Surrogate-model predictions

According to estimated r2SCAN+rVV10, P2<sub>1</sub>2<sub>1</sub>2<sub>1</sub> BeO<sub>2</sub>H<sub>2</sub> (101) covered by I4/mmm La<sub>2</sub>O<sub>2</sub>Te (101) has a W<sub>sep</sub> of 0.63 J/m2.
At the estimated r2SCAN+rVV10 level, a film of Na (110) on β-silicon nitride-type Si<sub>3</sub>N<sub>4</sub> (10−10) (remark: this method failed its lab check) shows a W<sub>sep</sub> of 1.21 J/m2.